compound & functional & remark & predicted band gap excluding tail states [eV] \\
\hline
amorphous As37Sb63 & ML-hybrid DFT (HSE06) & a learned potential made the glass & 1.26 \\